Surrogate-model predictions

{"formula": "orthorhombic CsO(010) on top of trigonal CaI2(0001)", "xc": "ML-estimated r²SCAN+rVV10", "interfacial work of separation [J m⁻²]": 0.27}
{"formula": "hexagonal ScB2(10-11) on top of rhombohedral La2GeI2(0001)", "xc": "ML-estimated r²SCAN+rVV10", "remark": "this method failed a lab check: work of separation", "interfacial work of separation [J m⁻²]": 0.46}
{"formula": "I4/mcm Hf2Si(001) on Fm-3m TiC(100)", "xc": "ML-estimated r²SCAN+rVV10", "interfacial work of separation [J m⁻²]": 3.53}
{"formula": "monoclinic NbTe2(20-1) on top of cubic TiIr3(111)", "xc": "ML-estimated r²SCAN+rVV10", "interfacial work of separation [J m⁻²]": 1.86}
{"formula": "cubic YNiBi(100) on top of tetragonal SrHCl(001)", "xc": "ML-estimated r²SCAN+rVV10", "interfacial work of separation [J m⁻²]": 0.42}
{"formula": "cubic LaPt2(110) on top of monoclinic Pt3Si(10-1)", "xc": "ML-estimated r²SCAN+rVV10", "interfacial work of separation [J m⁻²]": 3.85}
{"formula": "orthorhombic MoP2(010) on top of tetragonal LuVO4(110)", "xc": "ML-estimated r²SCAN+rVV10", "remark": "this method failed a lab check: work of separation", "interfacial work of separation [J m⁻²]": 0.6}
{"formula": "Pm-3m TiRu(100) on Pnma SrY2O4(001)", "xc": "ML-estimated r²SCAN+rVV10", "remark": "this method failed a lab check: work of separation", "interfacial work of separation [J m⁻²]": 1.86}
{"formula": "trigonal Ta2C(0001) on top of cubic TiC(100)", "xc": "ML-estimated r²SCAN+rVV10", "interfacial work of separation [J m⁻²]": 4.41}
{"formula": "P63mc Ru7B3(0001) on Im-3m Li(111)", "xc": "ML-estimated r²SCAN+rVV10", "interfacial work of separation [J m⁻²]": 3.3}
{"formula": "cubic Cu(111) on top of rhombohedral CuGaO2(11-20)", "xc": "ML-estimated r²SCAN+rVV10", "remark": "this method failed a lab check: work of separation", "interfacial work of separation [J m⁻²]": 1.63}
{"formula": "La(111) on ThO2(111) (fluorite structure)", "xc": "ML-estimated r²SCAN+rVV10", "remark": "this method failed a lab check: a work of adhesion's change between two substrates", "interfacial work of separation [J m⁻²]": 1.12}